Surrogate-model predictions

A nearest-neighbor Oᵢ–B_Hf pair in baddeleyite-type hafnia was studied in surrogate DFT-HSE06 (remark: shallow levels aren't counted), where its transition level (-3/-1) above E_v equals 2.66 eV.
Within ML-predicted DFT-HSE06, interstitial tantalum diffusion in 4H-silicon carbide (space group P6₃mc) (q=+4) is found to have a migration barrier of 2.1 eV.